# Output of a DFT surrogate for real and hypothetical materials (not calculations)

[ML-r2SCAN+U] Ca7Ni12VO32 in P1: hole effective mass = 10.7 m_e